Rough figures, taken from calculations and perturbed at random

InGaZnO4 in P2/m, Li-on-Zn substitution adjacent to a vacancy on the In sublattice, an ordered alloy | approximate HSE06 (remark: Li_Zn–v_In can rearrange into a lower defect) | charge-conserving binding energy for Li_Zn(-1) + v_In(-2) → Li_Zn–v_In(-3): -0.32 eV
monoclinic HfO2, Ba_Hf-Lu_Hf pair | approximate HSE06 (remark: the host may rearrange around Ba_Hf–Lu_Hf(0); the host may rearrange around Ba_Hf(+1); a lower state of Ba_Hf(+1) may be missing) | binding energy of the 0 complex: 0.24 eV
β-Ga2O3, beryllium substituting for gallium paired with hafnium substituting for gallium | approximate HSE06 | binding energy with pair and constituents neutral: 3.79 eV
α-Al2O3, La_Al-Si_Al complex | approximate HSE06 | energy gain upon La_Al(+1) + Si_Al(+1) → La_Al–Si_Al(+2): -0.41 eV